Estimated by a model fitted to DFT

sulvanite-type Cu3TaTe4(110)/body-centered cubic Ag3PO4(110) / ML-estimated r²SCAN+rVV10 / work of separation 0.98 J m-2
tetragonal TiAl(101)/tetragonal CuAu(001) / ML-estimated r²SCAN+rVV10 / work of separation 3.57 J m-2
P4/mmm TaRu(101) on C2/m Zn2V2O7(110) / ML-estimated r²SCAN+rVV10 (remark: this method failed a lab check: work of separation) / work of separation 2.46 J m-2
hexagonal CuS(0001)/hexagonal perovskite Ba5Nb4O15(0001) / ML-estimated r²SCAN+rVV10 (remark: this method failed a lab check: work of separation) / work of separation 0.58 J m-2
C(110) (diamond type) covered by La(001) / ML-estimated r²SCAN+rVV10 (remark: this method failed its lab check) / work of separation 3.76 J m-2
orthorhombic BaMgF4(010)/tetragonal Cu2CdGeSe4(103) / ML-estimated r²SCAN+rVV10 / work of separation 0.26 J m-2
hexagonal Hf(0001)/hexagonal Ti(0001) / ML-estimated r²SCAN+rVV10 / work of separation 4.12 J m-2
orthorhombic YAlO3(110)/rhombohedral ZnTiO3(0001) / ML-estimated r²SCAN+rVV10 / work of separation 1.83 J m-2